# Properties predicted by machine learning (not simulated directly)

With ML-r2SCAN meta-GGA, we obtain for a neutral Al vacancy in TiNiAl (P63/mmc) (Al-rich) a defect formation enthalpy ΔHf of 2.61 eV.

Calculations on Rb4TeSe (P4/mmm) with ML-r2SCAN meta-GGA yield a bulk elastic modulus of 13.5 GPa.